A fitted model's guesses for possibly hypothetical materials (not calculations):

AlSr₃As₃ (space group Cmce, #64), N substituting for As, in the growth limit that most favours this defect / ML-r²SCAN+rVV10 with HSE06 band edges (remark: further charges may be stable) / E_form (E_F at midgap) 1.34 eV